Machine-learning estimates (not calculations).

We ran ML-HSE on a cubic InN(110) slab [No. 225] (from the bulk band edges) and found that its ionisation energy is 5.4 eV.

We ran ML-HSE on a tetragonal Mn₄ZnS₅(103) slab [No. 119] (from the bulk band edges) and found that its ionisation energy is 6.7 eV.